* PdTiO3 (I4/m, #87), neutral Pd monovacancy, Pd-rich: ML-r2SCAN E_f 1.72 eV
* Sr3(VO4)2 (R-3m), neutral O vacancy, O-rich: ML-r2SCAN E_f 5.48 eV
* Hf2ZrC3 (P-3m1, #164), neutral C monovacancy, C-rich: ML-r2SCAN E_f 1.14 eV
* Sc2FeSn2 (C2/m, #12), neutral Fe monovacancy, Fe-rich: ML-r2SCAN E_f 0.27 eV
* Fe2InN3 (P3m1, #156), neutral N monovacancy, N-rich: ML-r2SCAN+rVV10 E_f 0.94 eV
* Sr2Be2CdHg4I15 (C2/m, #12), neutral Cd monovacancy, Cd-rich: ML-r2SCAN+rVV10 E_f 1.30 eV
* LaTi2ZnPd2O7 (R-3c, #167), neutral O monovacancy, O-rich: ML-r2SCAN E_f 3.82 eV
* churchite-type YPO4·2H2O, neutral H monovacancy, H-rich: ML-r2SCAN E_f 3.26 eV
* TiMo2C2 (C2/c, #15), neutral C monovacancy, C-rich: ML-r2SCAN E_f 1.23 eV
* ZnMoO4 (zinc molybdate) (P-1, #2), neutral O monovacancy, O-rich: ML-r2SCAN E_f 4.47 eV
* Ti2Rh3Pt3 (Pmmm, #47), neutral Rh monovacancy, Rh-rich: ML-r2SCAN E_f 2.23 eV
* Sc3HfNi4 (I4/mmm, #139), neutral Ni monovacancy, Ni-rich: ML-r2SCAN E_f 1.16 eV